Source of all values: a machine-learned model estimating the named method's output, not calculations or measurements. Some random noise has been added.

For a system consisting of the Mg (0001)/β-YF3-type YF3 (010) interface after the addition of C at a dose of 6.3e14 cm^-2 (remark: not checked against measurements), the ML-estimated r²SCAN interfacial work of separation (both surfaces relaxed, impurity retained by the one that binds it more strongly) is 0.4 J/m².
When the Pd (111)/In2O3 (11-20) (corundum type) interface with a sheet density of 1.3e15 Ti atoms per cm² (remark: this method failed a lab check: a work of adhesion's change between two substrates) is treated with ML-estimated r²SCAN+rVV10, the impurity-modified work of separation is 4.0 J/m².
As for Pt (001) deposited over Mg at a coverage of 0.62 ML on scheelite-type SrMoO4 (112) (remark: this method failed a lab check: a work of adhesion's change between two substrates), the interfacial work of separation with ML-estimated r²SCAN+rVV10 comes out at about 1.1 J/m².
The ML-estimated r²SCAN film-substrate work of separation (including relaxation, with the impurity remaining on the surface where it is more stable) for the Ga (010)/TiO2 (110) (rutile type) interface after the addition of a sheet density of 1.3e15 O atoms per cm² (remark: not checked against measurements) is 1.6 J/m².
In the ML-estimated r²SCAN+rVV10 description of RuAl (110) deposited over Cl at a coverage of 2/3 ML on α-MoB-type MoB (112) (remark: this method has passed no lab check, and failed one on pairs that react), the relaxed separation work is 0.9 J/m².
We consider the Pd (111)-on-wurtzite-type ZnO (11-20) interface carrying Cl at a dose of 1.0e15 cm^-2 (remark: not checked against measurements), for which the ML-estimated r²SCAN relaxed work of separation (cost per unit area of detaching the film, with the impurity on the more favourable face) is 0.3 J/m².
With ML-estimated r²SCAN, the relaxed work of separation for Pt3Sn (111) deposited over 9.0 atoms of O per square nanometre on O-terminated delafossite-type PdCoO2 (0001) (remark: not checked against measurements) is 0.8 J/m².
ML-estimated r²SCAN+rVV10 puts the relaxed work of separation (cost per unit area of detaching the film, with the impurity on the more favourable face) for the Ru (0001)/Si-terminated X1 oxyorthosilicate-type La2SiO5 (010) stack with 4.8e14 C atoms per square centimetre between the layers (remark: this method failed a lab check: a work of adhesion's change between two substrates) at 0.94 J/m².
The ML-estimated r²SCAN+rVV10 functional places the relaxed separation work (lower of the values for leaving the impurity on the film or on the substrate) for the Rh (111)/MnP-type PtSi (011) stack with B at 1.9 atoms per nm² between the layers (remark: this method has passed no lab check, and failed one on pairs that react) at 3.9 J/m².
Estimated relaxed work of separation (cost per unit area of detaching the film, with the impurity on the more favourable face) for Bi (0001) in contact with MnP-type PtSi (111) across an interface containing an amount of Al equivalent to 1.86 ML (remark: this method has passed no lab check, and failed one on pairs that react) (ML-estimated r²SCAN+rVV10): 1.16 J/m².
The ML-estimated r²SCAN+rVV10 data give the relaxed adhesion energy (work per area to split the interface, minimized over which surface keeps the impurity) for the W (110)/anti-CdI2-type Ta2C (01-11) stack with Cl at an areal density of 10.3 nm^-2 between the layers (remark: this method has passed no lab check, and failed one on pairs that react) as 1.3 J/m².
The relaxed separation work obtained with ML-estimated r²SCAN for In (101) on caesium chloride-type RuSi (110) with 11.1 B atoms per square nanometre trapped beneath the film (remark: not checked against measurements) is 1.1 J/m².
For the Sc (0001)/B-terminated aluminium diboride-type HfB2 (0001) interface with C at 8.4 atoms per nm² (remark: this method has passed no lab check, and failed one on pairs that react), the ML-estimated r²SCAN+rVV10 work of separation is about 4.01 J/m².
Evaluating the relaxed separation energy per unit area for Rh (001)/SiO2 (0001) (quartz type) with 0.53 ML of C between film and substrate (remark: this method failed a lab check: a work of adhesion's change between two substrates) with ML-estimated r²SCAN+rVV10 gives about 0.3 J/m².
The short answer is that the ML-estimated r²SCAN relaxed separation work (lower of the values for leaving the impurity on the film or on the substrate) for Sn (100)/litharge-type SnO (001) with Si impurities at 1.2e15 cm⁻² between film and substrate (remark: not checked against measurements) is 0.2 J/m².
